Surrogate-model predictions for real and hypothetical materials (not simulated directly):

Calculations on AgSn2Te3 (P-4n2) with ML-r²SCAN yield a plasma frequency ω_p of 2.8 eV.
Calculations on ScPt5B (P4/mmm) with ML-r²SCAN yield a plasma frequency ω_p of 4.6 eV.
Calculations on Ag2IrPd (P4/mmm) with ML-r²SCAN yield a plasma frequency ω_p of 5.7 eV.
Calculations on Fe2Co15Ni3B5 (C2/m) with ML-r²SCAN yield a plasma frequency ω_p of 3.2 eV.